Properties predicted by machine learning

We ran ML-r2SCAN on Na₂AlF₅ in Immm (at 300 K) and found that its lattice thermal conductivity κ_l in the absence of isotopic disorder is 3.3 W/m·K.